As4CdMgSn2 (space group R-3), single Cd ↔ Sn site swap, charge: 0
functional: ML-r2SCAN
energy to exchange two nearby atoms: 0.7 eV